Tc2MnNi9 in No. 123; ML-r²SCAN; calculated density: 9.4 g cm⁻³